Compound, Space group, Method, Remark, Result
TaFeS₄ bilayer, -, ML-r2SCAN+rVV10, this method failed a lab check, W_sep 0.339 J/m²
PtGa2 on 4H-SiC(000-1), -, ML-r2SCAN with HSE06 band edges, this method failed a lab check, n-SBH 1.40 eV
Ir2SnSb, P-6m2, ML-r2SCAN+rVV10, -, E_form -0.27 eV per atom
Cu (111) deposited on Ti-terminated 211 MAX-structured Ti₂GaC (0001), -, ML-r2SCAN+rVV10, this method failed a lab check, ideal work of separation 4.26 J/m²